Surrogate-model predictions

ML-HSE06 run on monoclinic HfO2, Mn atom occupying a Hf site next to a Ni atom at an interstitial site (remark: shallow levels aren't counted) finished: (-2/-3) level measured from the valence band maximum = 4.86 eV
ML-HSE06 run on bixbyite Y2O3, interstitial Na next to interstitial Ni (remark: shallow levels aren't counted) finished: +2/+1 charge-state transition energy above the VBM = 2.8 eV
estimated HSE06 run on hafnon, HfSiO4, K on Si's site next to a vacancy of Hf (remark: shallow levels aren't counted) finished: transition level for -6/-7 relative to the VBM = 4.09 eV
surrogate HSE06 run on wurtzite ZnO [P63mc], Sn occupying one Zn site and one Ni atom in an interstitial position side by side (remark: shallow levels aren't counted) finished: ε(+4/+3) above the valence band maximum = 0.12 eV
ML-HSE06 run on rutile titania, pair made of Sn incorporated on the Ti sublattice and an interstitial vanadium atom (remark: shallow levels aren't counted) finished: trap level E_t − E_v (2+/3+) = 2.02 eV
ML-predicted HSE06 run on zinc-blende InP [F-43m], nearest-neighbor pair of a gallium atom occupying a phosphorus site and gallium on the phosphorus site (remark: shallow levels aren't counted) finished: -1/-2 ionization level above the VBM = 1.12 eV
ML-predicted HSE06 run on 4H-SiC, B at a Si site paired with S at a Si site (remark: shallow levels aren't counted) finished: +1/0 thermodynamic level (from VBM) = 2.34 eV
ML-estimated HSE06 run on monoclinic ZrO2 [P21/c], complex of Hf substituting for Zr and P at a Zr site (remark: shallow levels aren't counted) finished: -1/-3 thermodynamic level (from VBM) = 4.89 eV